Machine-learning estimates, not calculations

{"compound": "film of IrGe(001) on Lu(10-11)", "method": "estimated r2SCAN+rVV10", "work of separation [J/m²]": 4.22}
{"compound": "film of RbLaSe2(10-14) on Si2N2O(010)", "method": "estimated r2SCAN+rVV10", "work of separation [J/m²]": 1.81}